Estimates, from a fitted model

Columns: ML-estimated elastic constant C44 [GPa]; ML-estimated formation enthalpy per atom [eV atom⁻¹]; ML-estimated linear thermal expansion coefficient [10⁻⁶/K]; ML-estimated Debye characteristic temperature [kelvins]; ML-estimated volume per atom [Å³]
BiH$_{3}$ 5.8, 0.28, 24.6, 150, 16.32
Sb$_{3.47}$Te$_{3.53}$Mo$_{3}$ 65, -0.23, 10.0, 270, 23.3
MgSb 18.1, -0.37, 13.6, 250, 27.2
Na$_{0.9405}$Li$_{0.0495}$TiS$_{2}$ 38.3, -1.61, 19.6, 400, 18.05
TeBr4 7.1, -0.39, 36.0, 110, 35.4
KNbS$_{3}$ 16.5, -1.22, 23.9, 250, 23.8
S0.1Fe0.9 92, -0.10, 11.6, 410, 12.16
Fe$_{4}$Sb$_{8}$Tm 49.2, -0.24, 13.3, 300, 20.5
AlMoNb 93, -0.31, 7.8, 440, 15.98
Ba$_{1.71}$Sr$_{0.29}$Cu$_{2}$CoS$_{2}$O$_{2}$ 39.2, -1.61, 14.9, 260, 17.24
Ag$_{0.9}$Au$_{0.1}$ 48.5, -0.02, 18.3, 220, 17.00
KCaF3 20.5, -3.74, 21.5, 420, 16.75
Ca$_{2}$Cl$_{5}$Cs 7.4, -2.66, 28.1, 210, 31.8
IrRu$_{4}$ 192, -0.01, 6.5, 500, 13.65
Si$_{3}$Ta$_{4}$Ti 129, -0.65, 7.9, 430, 15.56
K2SBr6 9.4, -0.91, 38.7, 150, 30.6